All values below are estimates from a machine-learned model of what the named method would give, not calculations or measurements. Some random noise has been added.

The estimated HSE06 number for the binding energy (positive if they attract) (between neutral defects) of the Cu–Mn complex (Cu(Ge)–Mn(Ge)) in zinc-blende Si0.5Ge0.5 (ordered alloy phase) is 0.4 eV.
This section concerns Re on Si's site next to interstitial Al in zinc-blende SiGe (F-43m, an ordered alloy), whose binding energy (positive if they attract) (between neutral defects) in estimated HSE06 is 2.3 eV.
At the estimated HSE06 level, the full dissociation energy (cost of separating the cluster into a vacancy and individual dopants, all neutral) for a vacancy whose nearest neighbours include one N and two S in Ge (germanium) is 6.26 eV.
For H<sub>Si</sub>-Mn<sub>Si</sub> in zinc-blende SiGe (atomically ordered alloy), the E<sub>bind</sub> for neutral defects (positive means attraction) expected from estimated HSE06 is 0.92 eV.
